These calculated values have been blurred a little, so none is exact

## β-Ga2O3 (C2/m), Al on Ga's site next to S on O's site
approximate hybrid DFT (HSE06) results
association energy for Al_Ga⁰ + S_O⁺² ⇌ (Al_Ga-S_O)⁺² (energy released on pairing): -0.37 eV

## alpha-quartz silica (P3_221), pair made of a substitutional As impurity at the Si site and an O monovacancy
approximate hybrid DFT (HSE06) results
remark: the host may rearrange around As_Si–v_O(+1)
association energy for As_Si⁺¹ + V_O⁰ ⇌ (As_Si-V_O)⁺¹ (energy released on pairing): 2.93 eV

## zinc-blende GaAs (F-43m), Cu on Ga's site next to Zn on Ga's site
approximate hybrid DFT (HSE06) results
transition level ε(−2/−3) measured from the VBM: 0.48 eV

## wurtzite aluminum nitride (P6_3mc), Ru diffusing interstitially, doubly positive
approximate DFT (r2SCAN) results
migration energy in the (0 0 1) plane: 2.56 eV